A fitted model's guesses for known or invented materials (not calculations).

Formula	Space group	Method	Interband ε2 (1.25 eV)
La$_{3}$Al$_{4}$InGaAu$_{2}$	No. 38	ML-r²SCAN	36.3
Ga$_{3}$ZnSn	No. 51	ML-r²SCAN	65